Machine-learning estimates, not calculations

ML-HSE06 gives Sr on the Ga sublattice in the first coordination shell of interstitial Be in wurtzite GaN [P63mc] a binding energy (positive if they attract) (Fermi level at mid-gap) of 1.54 eV.
surrogate HSE06 predicts that the W_Hf substitutional defect and substitutional C on the Hf site on neighbouring sites in monoclinic HfO2 [P21/c] has an association energy for C_Hf(-2) + W_Hf(0) → C_Hf–W_Hf(-2) of 0.64 eV.
surrogate HSE06 gives the nearest-neighbour pair of interstitial Ni and the H interstitial in diamond cubic Si [Fd-3m] a binding energy for all-neutral constituents of 0.45 eV.